# ML estimates for real and hypothetical materials

The (0001) face of Y12Cd3In9Co12Ir2 (P3m1) was studied in an ML model of the study of adsorption in HSE06+D4 (starting from r2SCAN's structures), where its adsorption energy of hydrogen from HSE06 with the D4 dispersion correction equals -0.98 eV. Within ML-RPBE, the (0001) face of V3AuC2 (R-3m) is found to have a RPBE ΔE_ads(*S) of 0.23 eV. Within ML-BEEF-vdW, on RPBE's structures, the (111) face of Pd6PtCu (Fm-3m) is found to have an adsorption energy ΔE_H calculated with the BEEF-vdW functional of -0.48 eV. The (001) face of PtIr2O6 (Pmma) was studied in ML-RPBE, where its RPBE ΔE_ads(*H) equals -1.24 eV. Within ML-DFT-r2SCAN, the (110) face of Y2TcRh (Fm-3m) is found to have an E_ads(H) from r2SCAN of -1.21 eV. The (0001) face of Nb2GeHf (P6_3/mmc) was studied in ML-RPBE, where its RPBE ΔE_ads(*H) equals -1.06 eV. Within ML-RPBE, the (110) face of MoTe4 (P4/mcc) is found to have a RPBE ΔE_ads(*H) of 0.59 eV. Within ML-DFT-r2SCAN, the (001) face of Ag5Ni4Hg2 (I4/mmm) is found to have an E_ads(O) from r2SCAN of 2.38 eV. The (100) surface of FeSi2 (Pnma) was studied in ML-DFT-r2SCAN, where its E_ads(F) from r2SCAN equals -1.24 eV. The (11-2) surface of Pt13Al2 (P-1) was studied in ML-RPBE, where its RPBE ΔE_ads(*C) equals 2.07 eV. Within ML-RPBE, the (0001) face of Na4MnFe3As4 (P-31m) is found to have a RPBE ΔE_ads(*N) of 1.36 eV. The (001) surface of Ba4Pd3 (C2/m) was studied in an ML model of the study of adsorption in HSE06+D4 (starting from r2SCAN+rVV10's structures), where its adsorption energy of oxygen from HSE06 with the D4 dispersion correction equals -1.65 eV.